# Estimates from a network trained on simulations for possibly hypothetical materials (not simulated directly)

Hf3Ti2Rh3 (Immm) was studied in ML-DFT (r2SCAN), where its estimated bandgap energy equals 0.00 eV.

Within ML-DFT (r2SCAN), Mo6AgS8 (R-3) is found to have an ω_p of 1.61 eV.

La4Mo3O12(001) (P-1) was studied in ML-r²SCAN+U, where its surface energy γ equals 0.97 J/m^2.

Within ML-HSE06+SOC, the Hg0.6875Zn0.3125Se0.0625Te0.9375/CdZnTe (68.75% Cd) interface grown on CdSe(110) (remark: this method failed a lab check) is found to have a conduction band discontinuity ΔE_c (positive if higher in the second layer) of 0.85 eV.

Within ML-DFT (r2SCAN), Mg3Sc3Te2Pd4 (I4/mmm) is found to have an ω_p of 3.74 eV.

amorphous Mg44Si34Al22 oxide was studied in ML-DFT (r2SCAN) (remark: a learned potential made the glass), where its estimated band gap including tail states equals 4.15 eV.

Within ML-r²SCAN+rVV10 with HSE06 band edges, CuInS2(101) deposited on SiS2(110) is found to have a valence band discontinuity ΔE_v (positive if higher in the film) of 1.60 eV.

ScTaPd2Sn2(120) (Pmn21) was studied in ML-r²SCAN+rVV10, where its surface energy γ equals 1.89 J/m^2.

Within ML-r²SCAN with HSE06 band edges, H-terminated diamond(111) contacted by GdSi (remark: this method failed a lab check; 4f levels left out) is found to have a φ_Bn of 3.62 eV.

Within ML-DFT (r2SCAN), Bi in Ti at 550 K is found to have a grain boundary segregation free energy of -0.39 eV.

Si0.64B0.22Zr0.14O1.24N0.43 glass was studied in ML-r²SCAN with HSE06's shift (remark: a learned potential made the glass; this method failed a lab check), where its estimated band gap energy by the Tauc method equals 4.41 eV.

Within ML-DFT (r2SCAN), Sr2Ag2Ga (C2/m) is found to have an ω_p of 2.82 eV.